A fitted model's guesses for real and hypothetical materials.

SrVPdP2 (space group I-4m2); ML-DFT (r2SCAN); θ_D: 306 K
CaSbAsO6 (space group C2/c); ML-DFT (r2SCAN); θ_D: 509 K
AlRhO4 (space group P2_1/c); ML-r2SCAN+U; θ_D: 738 K
YCo4P12 (space group Im-3); ML-DFT (r2SCAN); θ_D: 636 K
Y2SiO5 (space group C2); ML-r2SCAN+rVV10; θ_D: 504 K
AgBiPtS3 (space group P212121); ML-DFT (r2SCAN); θ_D: 172 K
CaEr3Co7Si7 (space group P4/nmm); ML-DFT (r2SCAN); θ_D: 454 K
SmRhSn (space group P-62m); ML-DFT (r2SCAN); θ_D: 236 K
Sc4Ru2RhZn (space group R-3m); ML-DFT (r2SCAN); θ_D: 367 K
LuAl6InGa4 (space group Cm); ML-DFT (r2SCAN); θ_D: 268 K
La3Co2In4 (space group P-6); ML-DFT (r2SCAN); θ_D: 234 K
HfTaSi (space group Pnma); ML-DFT (r2SCAN); θ_D: 379 K
VPt3Ge2 (space group P6_3/mmc); ML-DFT (r2SCAN); θ_D: 272 K
BaMgCr(PO4)2 (space group P1); ML-r2SCAN+U; θ_D: 413 K
EuHf2Fe3WC4 (space group Pm-3m); ML-DFT (r2SCAN); θ_D: 464 K
CoAu6N (space group P4/mmm); ML-DFT (r2SCAN); θ_D: 166 K
La4RhRu5 (space group P4/mmm); ML-DFT (r2SCAN); θ_D: 222 K
magnesium metasilicate (space group Cmcm); ML-DFT (r2SCAN); θ_D: 922 K
Y3AsS2 (space group Immm); ML-r2SCAN+rVV10; θ_D: 395 K
Au7Ga3 (space group C2/m); ML-DFT (r2SCAN); θ_D: 134 K
SrIn2Au (space group Cmcm); ML-DFT (r2SCAN); θ_D: 205 K
SrY4Sb12 (space group Im-3); ML-DFT (r2SCAN); θ_D: 208 K
NiSn(NH3)2(OH)6 (space group P6_3/mmc); ML-r2SCAN+rVV10; θ_D: 382 K
Ba3La12Sb2Rh3S14 (space group P-1); ML-r2SCAN+rVV10; θ_D: 267 K
FeCoBeAl (space group P4mm); ML-DFT (r2SCAN); θ_D: 632 K
MgRuIrSn (space group F-43m); ML-DFT (r2SCAN); θ_D: 397 K
N2CaAu2 (space group R3m); ML-DFT (r2SCAN); θ_D: 221 K
Hf3PaN4 (space group P4mm); ML-DFT (r2SCAN); θ_D: 465 K
TaTi2FeCu2Ir (space group P3m1); ML-DFT (r2SCAN); θ_D: 334 K
Ba3LuO4 (space group C2/m); ML-DFT (r2SCAN); θ_D: 317 K
NbRu3Ni8 (space group Pmm2); ML-DFT (r2SCAN); θ_D: 462 K
Hf3FeRh12 (space group P4/mmm); ML-DFT (r2SCAN); θ_D: 413 K